These calculated values have been blurred a little, so none is exact

crystal; symmetry; case; theory; remark; result
hexagonal lanthanum oxide; P-3m1; Mo_i diffusion, q = +2; approximate r2SCAN meta-GGA; "The lowest form's or the saddle's largest moves, in the smaller cell and then in HSE06, add up to over 0.8 Å, so HSE06's value is less sure; If the spin changes on the way, to 2 unpaired electrons, the barrier in r2SCAN could be as low as 2.43 eV; If the spin changes on the way, to 2 unpaired electrons, the barrier in HSE06 could be as low as 2.43 eV"; migration barrier in the (0 0 1) plane 2.64 eV
rhombohedral yttrium oxyfluoride; R-3m; H_i diffusion, q = -1; approximate HSE06 hybrid DFT; -; migration barrier for 3D percolation 1.03 eV